At the ML-r2SCAN level, IrCo31 (space group Fm-3m, No. 225) shows a maximum local moment m_max of 2.1 μ_B.